# Approximate values from a learned model for known or invented materials (not calculations)

ML-DFT-r2SCAN run on PdVPt₂ (#123) finished: VLT (10 nm film) = 11.8 %
ML-DFT-r2SCAN run on Sc₉B₆Ir₃Ru₃Pt₂ (#156) finished: VLT (10 nm film) = 22.9 %
ML-DFT-r2SCAN run on NdMg4Rh (Pmma) finished: VLT (10 nm film) = 30.5 %
ML-DFT-r2SCAN run on MgInSn4 (C2/m) finished: VLT (10 nm film) = 12.8 %
ML-DFT-r2SCAN run on SrMgPd₂Zn₂ (#164) finished: VLT (10 nm film) = 41.7 %
ML-DFT-r2SCAN run on Zn₇Sn₁₄BiAs₂Pd₇Au₈ (#215) finished: VLT (10 nm film) = 22.6 %
ML-DFT-r2SCAN run on Pr₂₂ThOs₇Tl₄ (#36) finished: VLT (10 nm film) = 21.5 %
ML-DFT-r2SCAN run on ScIn₃O₃ (#12) finished: VLT (10 nm film) = 36.4 %
ML-DFT-r2SCAN run on BaCuSn₃ (#107) finished: VLT (10 nm film) = 19.7 %
ML-r2SCAN+rVV10 run on Ba₂MgPd₃Bi₄ (#221) finished: VLT (10 nm film) = 43.9 %
ML-DFT-r2SCAN run on Ag₂ZnCo (#123) finished: VLT (10 nm film) = 24.5 %
ML-DFT-r2SCAN run on La4AuCu (C2/c) finished: VLT (10 nm film) = 24.9 %
ML-DFT-r2SCAN run on Ca2Fe2Si3Mo4Pt3 (P4/mmm) finished: VLT (10 nm film) = 17.6 %
ML-DFT-r2SCAN run on Hf₅PtRu₆ (#71) finished: VLT (10 nm film) = 21.6 %
ML-DFT-r2SCAN run on YSc₂Ga₄Pt (#123) finished: VLT (10 nm film) = 21.4 %
ML-DFT-r2SCAN run on Rb₅Cu₁₉ (#63) finished: VLT (10 nm film) = 41.6 %
ML-DFT-r2SCAN run on TiAu14 (P42/mnm) finished: VLT (10 nm film) = 28.2 %
ML-DFT-r2SCAN run on TiV₃Si₂Mo₂Pd₂ (#5) finished: VLT (10 nm film) = 14.3 %
ML-DFT-r2SCAN run on CaCu2GeP (I4mm) finished: VLT (10 nm film) = 34.8 %
ML-DFT-r2SCAN run on Cu₈Pd₃Rh₃ (#139) finished: VLT (10 nm film) = 22.9 %
ML-DFT-r2SCAN run on MnAg₃ (#221) finished: VLT (10 nm film) = 38.9 %
ML-DFT-r2SCAN run on WNiPt₃ (#15) finished: VLT (10 nm film) = 10.8 %
ML-DFT-r2SCAN run on W₅Ge₄ (#87) finished: VLT (10 nm film) = 22.4 %
ML-DFT-r2SCAN run on Ti₃Al₃Fe₄Au₂ (#123) finished: VLT (10 nm film) = 22.4 %
ML-r2SCAN+rVV10 run on Dy₁₀Ge₅Te₂S₃ (#2) finished: VLT (10 nm film) = 40.7 %
ML-DFT-r2SCAN run on Y₆Mg₂AlAg₆Sn (#71) finished: VLT (10 nm film) = 33.2 %
ML-DFT-r2SCAN run on Mo3P2Sn (P63/mmc) finished: VLT (10 nm film) = 22.3 %
ML-DFT-r2SCAN run on B3RhPd2Li3 (P-62m) finished: VLT (10 nm film) = 33.8 %
ML-DFT-r2SCAN run on Ni₂PtCa (#123) finished: VLT (10 nm film) = 25.3 %
ML-DFT-r2SCAN run on Al₂₃B₅₀ (#2) finished: VLT (10 nm film) = 39.1 %
ML-DFT-r2SCAN run on CaScNi₄Si₄ (#8) finished: VLT (10 nm film) = 36.5 %
ML-DFT-r2SCAN run on TaNiGa (#189) finished: VLT (10 nm film) = 17.7 %